According to an ML model of the study of adsorption in HSE06+D4 (starting from r2SCAN's structures), LiAu$_{5}$Zn$_{2}$(041) surface (Pbam, no. 55) has an adsorption energy of Cl by HSE06+D4 of -1.1 eV.
At the ML model of the study of adsorption in HSE06+D4 (starting from r2SCAN's structures) level, CaY$_{2}$Sb$_{2}$Te(001) surface (Immm, no. 71) shows an adsorption energy of Cl by HSE06+D4 of -1.1 eV.
According to ML-DFT (r2SCAN), Y$_{4}$Cu$_{3}$Al$_{16}$(112) surface (P4/mmm, no. 123) has an adsorption energy of Cl by r2SCAN of -2.1 eV.
At the ML-RPBE level, the (111) surface of MgPtSb (F-43m) shows an adsorption energy of H by RPBE of -0.2 eV.
At the ML model of the study of adsorption in HSE06 (starting from r2SCAN's structures) level, DyZn$_{7}$Au$_{4}$(001) surface (P-1, no. 2) shows an adsorption energy of F by HSE06 of -1.4 eV.
At the ML model of the study of adsorption in HSE06+D4 (starting from r2SCAN's structures) level, Fe$_{2}$SnGe(20-21) surface (P3m1, no. 156) shows an adsorption energy of H by HSE06+D4 of -0.5 eV.
According to ML-DFT (r2SCAN), K$_{4}$As$_{2}$O$_{7}$(010) surface (C2/c, no. 15) has an adsorption energy of OOH by r2SCAN of 4.2 eV.
At the ML model of the study of adsorption in HSE06+D4 (starting from r2SCAN+rVV10's structures) level, La$_{4}$Au$_{2}$In$_{5}$(201) surface (P2/m, no. 10) shows an adsorption energy of S by HSE06+D4 of -2.6 eV.
According to ML-RPBE, Co$_{2}$S$_{2}$BrCl(001) surface (Pmm2, no. 25) has an adsorption energy of C by RPBE of 4.3 eV.
At the ML-RPBE level, the (10-10) face of W₅MnC₆ (P-62m) shows an adsorption energy of N by RPBE of -1.5 eV.
According to ML-RPBE, Ba$_{4}$V$_{8}$C$_{9}$N$_{3}$(10-10) surface (P6$_{3}$/mmc, no. 194) has an adsorption energy of O by RPBE of -1.6 eV.
At the ML-RPBE level, Li$_{5}$ScSn(01-15) surface (R3m, no. 160) shows an adsorption energy of H by RPBE of -0.7 eV.
At the ML-BEEF-vdW, on RPBE's structures level, CoNi$_{5}$Te$_{2}$Pd$_{13}$(01-1) surface (P-1, no. 2) shows an adsorption energy of C by BEEF-vdW of 2.4 eV.
At the ML model of the study of adsorption in HSE06 (starting from r2SCAN's structures) level, the (10-13) surface of Li2Hf3N4 (P63mc) shows an adsorption energy of N by HSE06 of -1.1 eV.
According to ML-RPBE, the (010) surface of F5Au2Hg2As (Cmmm) has an adsorption energy of O by RPBE of 2.9 eV.
At the ML-RPBE level, MoTa$_{5}$(010) surface (Cmmm, no. 65) shows an adsorption energy of OOH by RPBE of 2.0 eV.
At the ML-RPBE level, Ba$_{3}$Sn$_{3}$Ge$_{4}$O$_{14}$(11-2) surface (P2/m, no. 10) shows an adsorption energy of O by RPBE of 1.6 eV.
According to ML-RPBE, Sc$_{2}$Ni$_{5}$B$_{4}$(001) surface (P-4c2, no. 116) has an adsorption energy of H by RPBE of -0.6 eV.
At the ML model of the study of adsorption in HSE06 (starting from r2SCAN+rVV10's structures) level, the (010) surface of CaLaSrNbO6 (Pc) shows an adsorption energy of CO by HSE06 of -0.6 eV.
At the ML model of the study of adsorption in HSE06+D4 (starting from r2SCAN's structures) level, the (01-15) surface of Zr2CN (R-3m) shows an adsorption energy of N by HSE06+D4 of -0.3 eV.
According to ML-DFT (r2SCAN), Ag$_{6}$Bi$_{3}$Te$_{8}$(10-14) surface (R-3m, no. 166) has an adsorption energy of O by r2SCAN of 1.5 eV.
At the ML model of the study of adsorption in HSE06 (starting from r2SCAN's structures) level, La$_{2}$AlC(0001) surface (P6$_{3}$/mmc, no. 194) shows an adsorption energy of H by HSE06 of -1.0 eV.
According to an ML model of the study of adsorption in HSE06+D4 (starting from r2SCAN+rVV10's structures), Mg$_{2}$Al$_{2}$S$_{5}$(201) surface (C2, no. 5) has an adsorption energy of O by HSE06+D4 of 1.2 eV.
At the ML-RPBE level, Zr$_{4}$C$_{3}$Cl$_{2}$(0001) surface (P-3m1, no. 164) shows an adsorption energy of CO by RPBE of 0.0 eV.
At the ML-RPBE level, the (301) surface of Zr3InTe6Pd2 (I4/mmm) shows an adsorption energy of O by RPBE of -0.8 eV.
At the ML model of the study of adsorption in HSE06 (starting from r2SCAN's structures) level, the (010) surface of Hf2Ti3TaN6 (C2/m) shows an adsorption energy of H2O by HSE06 of -0.9 eV.
At the ML-RPBE level, Al$_{3}$Zn$_{8}$GaAg$_{2}$Pd$_{6}$(010) surface (C2/c, no. 15) shows an adsorption energy of CO by RPBE of -0.4 eV.
At the ML-RPBE level, FeIr$_{6}$Al$_{5}$(001) surface (Immm, no. 71) shows an adsorption energy of C by RPBE of 2.3 eV.
At the ML-RPBE level, NbCr$_{14}$C$_{13}$N$_{21}$(010) surface (Cmcm, no. 63) shows an adsorption energy of Cl by RPBE of -0.5 eV.
According to an ML model of the study of adsorption in HSE06+D4 (starting from r2SCAN's structures), NaZnGe(112) surface (P4/nmm, no. 129) has an adsorption energy of N by HSE06+D4 of 0.7 eV.
At the ML-DFT (r2SCAN) level, Rb$_{4}$Ir$_{4}$Pt$_{4}$Ge$_{3}$SiAs$_{4}$(001) surface (P4mm, no. 99) shows an adsorption energy of H by r2SCAN of 0.2 eV.
According to ML-RPBE, Mo$_{2}$NbC$_{2}$(11-3) surface (C2/c, no. 15) has an adsorption energy of H by RPBE of -0.7 eV.